# ML estimates for materials that may not exist

When C16H16O4S (P-1) is calculated with ML-r2SCAN+rVV10, the shear modulus is 5.2 GPa.

We ran ML-DFT (r2SCAN) on amorphous Al-Ba-Sc-La-O-N (cation ratio Al:Ba:Sc:La = 57:21:17:5, N/(N+O) = 0.22) (remark: a learned potential made the glass) and found that its total dielectric constant (electronic + ionic) is 12.9.

We ran ML-r2SCAN+rVV10 on a Ba₂VS₄(101̄) slab (P2₁/m) and found that its surface energy σ is 0.47 J m⁻².

We ran ML-DFT (r2SCAN) on CsMgAsO₄·6H₂O (F4̄3m) and found that its shear modulus is 12.1 GPa.

We ran ML-RPBE on a ScCu₅(131) slab (Cmmm) and found that its RPBE adsorption energy of CO is -1.00 eV.

We ran ML-DFT (r2SCAN) on ZnAlPS (Pmc2₁) and found that its formation enthalpy is -0.84 eV/atom.

When BaSrH₂Cl₂ (P4mm) is calculated with ML-DFT (r2SCAN), the r2SCAN electronic dielectric constant is 3.29.

When NiGe(001) on InSe(0001) [P6̄m2] is calculated with ML-r2SCAN+rVV10 with HSE06 band edges (remark: this method failed a lab check), the n-type Schottky barrier is -0.21 eV.

When ZnAuCl₅ (P422) (at 300 K) is calculated with ML-r2SCAN+rVV10, the lattice thermal conductivity without isotope scattering is 0.86 W/mK.

When a magnesium monosulfide(101̄7) slab (R3m) is calculated with ML-r2SCAN+rVV10, the ionization energy is 6.51 eV.

We ran ML-r2SCAN and r2SCAN+rVV10 on Ba₄SbPO (I4mm) and found that its static εr is 29.3.

When YB12 on diamond(111) is calculated with ML-DFT (r2SCAN), the interfacial energy γ is 2.52 J m⁻².

We ran ML-HSE06+SOC on In0.3125Al0.6875P/InAs0.0625P0.9375 on GaAs(001) (remark: this method failed a lab check) and found that its VBO (In₀.₃₁₂₅Al₀.₆₈₇₅P − InAs₀.₀₆₂₅P₀.₉₃₇₅) is -0.53 eV.

When the Cl impurity in Au at T = 600 K is calculated with ML-DFT (r2SCAN), the ΔG_seg at grain boundaries is -0.53 eV.

When amorphous Hf30Sb20Se50 is calculated with ML-r2SCAN+rVV10 (remark: a learned potential made the glass), the E-modulus is 46.7 GPa.

When the crystalline Nb₃HfN₄–amorphous HfO₂ interface is calculated with ML-DFT (r2SCAN) (remark: a learned potential made the glass), the unrelaxed work of separation is 2.02 J m⁻².